# A fitted model's guesses for possibly hypothetical materials (not simulated directly)

tetragonal Ag₈Ga₈In₃Y₃ (I4₁/amd) by ML-r²SCAN, quasi-harmonic to first order => mean linear thermal expansion coefficient at 300 K from r2SCAN 17.5 10⁻⁶/K
orthorhombic GeLi₂O₃ (Cmc2₁) by ML-r²SCAN => average linear thermal expansion coefficient at 300 K 13.7 10⁻⁶/K
orthorhombic N₄RhTi₆ (Cmcm) by ML-r²SCAN => average linear thermal expansion coefficient at 300 K 7.1 10⁻⁶/K
orthorhombic Cu₃SiY₂ (Pmm2) by ML-r²SCAN => average linear thermal expansion coefficient at 300 K 12.4 10⁻⁶/K
tetragonal Ba₄O₁₀Zr₃ (I4/mmm) by ML-r²SCAN => average linear thermal expansion coefficient at 300 K 8.0 10⁻⁶/K
triclinic Hf₁₁N₁₂ (P1̄) by ML-r²SCAN, quasi-harmonic to first order => mean linear thermal expansion coefficient at 300 K from r2SCAN 6.4 10⁻⁶/K
cubic Co₃Zn (Pm3̄n) by ML-r²SCAN => average linear thermal expansion coefficient at 300 K 13.3 10⁻⁶/K
trigonal N₈TcY₁₄ (P3̄1m) by ML-r²SCAN => average linear thermal expansion coefficient at 300 K 7.9 10⁻⁶/K
rhombohedral BiFO (R3̄m) by ML-r²SCAN, quasi-harmonic to first order => mean linear thermal expansion coefficient at 300 K from r2SCAN 16.0 10⁻⁶/K
monoclinic BC₃LiTa₃ (Cm) by ML-r²SCAN, quasi-harmonic to first order => mean linear thermal expansion coefficient at 300 K from r2SCAN 5.7 10⁻⁶/K
tetragonal GeZr₃ (P4̄m2) by ML-r²SCAN => average linear thermal expansion coefficient at 300 K 8.8 10⁻⁶/K
Ag2Sn2Ge3P6 (I-42m) by ML-r²SCAN+rVV10, quasi-harmonic to first order => mean linear thermal expansion coefficient at 300 K from r2SCAN 7.5 10⁻⁶/K
hexagonal AsMgNi₂ (P6₃/mmc) by ML-r²SCAN, quasi-harmonic to first order => mean linear thermal expansion coefficient at 300 K from r2SCAN 15.2 10⁻⁶/K
monoclinic C₂SbY₂ (C2/m) by ML-r²SCAN => average linear thermal expansion coefficient at 300 K 8.8 10⁻⁶/K
tetragonal CuInSiTe₄ (I4̄) by ML-r²SCAN => average linear thermal expansion coefficient at 300 K 10.4 10⁻⁶/K
Ca2Ir2In (C2/c) by ML-r²SCAN, quasi-harmonic to first order => mean linear thermal expansion coefficient at 300 K from r2SCAN 10.8 10⁻⁶/K
monoclinic Cu₅In₆Te₁₀ (P2₁/m) by ML-r²SCAN, quasi-harmonic to first order => mean linear thermal expansion coefficient at 300 K from r2SCAN 13.8 10⁻⁶/K
rhombohedral Au₂O₂Ti₃ (R3̄m) by ML-r²SCAN, quasi-harmonic to first order => mean linear thermal expansion coefficient at 300 K from r2SCAN 11.7 10⁻⁶/K
orthorhombic Ga₃GeLa₃ (Imm2) by ML-r²SCAN, quasi-harmonic to first order => mean linear thermal expansion coefficient at 300 K from r2SCAN 12.0 10⁻⁶/K
orthorhombic AsNThZn (Pmmn) by ML-r²SCAN, quasi-harmonic to first order => mean linear thermal expansion coefficient at 300 K from r2SCAN 10.1 10⁻⁶/K
cubic Co₃Nb (Pm3̄m) by ML-r²SCAN => average linear thermal expansion coefficient at 300 K 9.6 10⁻⁶/K
orthorhombic Cs₆GaSb₄Tl (I222) by ML-r²SCAN+rVV10, quasi-harmonic to first order => mean linear thermal expansion coefficient at 300 K from r2SCAN 27.8 10⁻⁶/K
orthorhombic BaCa₂Ge₄ (Immm) by ML-r²SCAN, quasi-harmonic to first order => mean linear thermal expansion coefficient at 300 K from r2SCAN 17.0 10⁻⁶/K
orthorhombic O₅Tb₂Ti by ML-r²SCAN => average linear thermal expansion coefficient at 300 K 6.9 10⁻⁶/K